Estimated by a model fitted to DFT

Crystal & Case & Theory & Pairing energy ((Si_Hf–K_i)⁺ formed from Si_Hf⁰ + K_i⁺, isolated defects minus complex) [eV] \\
\hline
monoclinic HfO2 & silicon-potassium pair (Si_Hf–K_i) & ML-DFT-HSE06 & 0.9 \\